Estimated by a model fitted to DFT

P63/mmc Cr2AlC(0001) on Cmcm YGe(001)
functional: ML-r2SCAN+rVV10
work of separation: 3.05 J/m²

film of cubic CdS(110) on AgGaSe₂(103)
functional: ML-r2SCAN+rVV10
work of separation: 0.53 J/m²

P21/c Pd7Se2(001) on Cmcm Ta3N5(001)
functional: ML-r2SCAN+rVV10
remark: this method failed a lab check: work of separation
work of separation: 1.95 J/m²

film of HfB₂(10-11) on Cu₃Al(100)
functional: ML-r2SCAN+rVV10
work of separation: 3.25 J/m²

film of V₂GaC(0001) on Bi₄Te₃(10-14)
functional: ML-r2SCAN+rVV10
remark: this method failed a lab check: work of separation
work of separation: 2.87 J/m²

film of Ga(111) on BaZnOS(110)
functional: ML-r2SCAN+rVV10
remark: this method failed a lab check: work of separation
work of separation: 1.35 J/m²

film of TiC(100) on Mo₂N(001)
functional: ML-r2SCAN+rVV10
work of separation: 4.63 J/m²

film of Fe(110) on MgTe₂(110)
functional: ML-r2SCAN+rVV10
remark: this method failed a lab check: work of separation
work of separation: 1.87 J/m²